## orthorhombic Nd$_6$N$_3$S$_4$Cl in #62
ML-r2SCAN results
electron effective mass: 1.36 m_e

## InSbSe in Pbam
ML-r2SCAN results
electron effective mass: 0.185 m_e